These calculated values have been blurred a little, so none is exact.

Question: For Ti deposited on Cd2SeTe(110) (remark: this method failed a lab check: a barrier's change between two contacts on one III–V crystal; this method failed a lab check: a barrier's change between two nitrides or other such compounds on Si or Ge), what is the Schottky barrier to the conduction band in approximate r²SCAN with HSE06 band edges? Answer: -0.4 eV.
The (2+/1+) thermodynamic transition level below the conduction band edge that approximate HSE assigns to the complex formed by a nitrogen self-interstitial and the hydrogen interstitial in wurtzite AlN (P6_3mc) is about 4.9 eV.
Approximate r²SCAN with HSE06 band edges puts the Schottky barrier to the valence band for NbNi3 deposited on 4H-SiC(000-1) (remark: this method failed its lab check) at about 1.97 eV.
For monolayer ZrS2 on Nb(110), the work of adhesion W_adh for rigid separation at the approximate r²SCAN+rVV10 level of theory is 2.63 J/m^2.
Approximate r²SCAN puts the energy at the substitutional site in the second Ge atomic layer relative to the main interface site for Bi in place of Ge or Si at the interface of Si0.5Ge0.5 on Ge(001) (1.55×10¹⁴ per cm²) (remark: the alloy is an ordered stand-in) at 0.00 eV.
Method: approximate r²SCAN; property: segregation energy normalised per defect; structure: the co-doped Mo Σ13(320) GB (C_Mo at the open site, S_Mo at the tight site); value: about -1.75 eV.
The approximate HSE06 + spin-orbit coupling prediction for the conduction band offset Ec(Si) − Ec(Si0.75Ge0.1875Sn0.0625) of the interface of Si0.75Ge0.1875Sn0.0625 with Si on a (001) Si0.75Ge0.25 substrate is -0.39 eV.
We consider Cu in the Pd matrix (T = 750 K), for which the approximate r²SCAN intergranular segregation free energy is about -0.2 eV.
In the approximate HSE description of the complex formed by an oxygen vacancy defect and substitutional magnesium on the silicon site in α-quartz SiO2 (P3_221), the (1+/0) thermodynamic transition level above the valence band edge is about 1.42 eV.
Method: approximate HSE; property: association energy for neutral pair from neutral constituents (isolated defects minus complex); structure: the complex formed by substitutional tin on the indium site and substitutional magnesium on the indium site in bixbyite In2O3; value: about 2.10 eV.
The value we adopt for the approximate HSE06 + spin-orbit coupling segregation energy E_seg from the bulk of the phosphorus impurity occupying germanium site 6 in plane 4, surrounded by 2 Ge and 2 Si, at an amorphous Ti0.50(Si,Ge)0.50 contact on Si0.5Ge0.5 (wide sample 6) is -0.5 eV.
For Te_As or Te_P at the In0.5Ga0.5P/GaAs(001) interface (1.56 × 10¹⁴ atoms per square centimeter), we find the approximate r²SCAN interfacial segregation energy relative to bulk In0.5Ga0.5P to be about 0.0 eV.
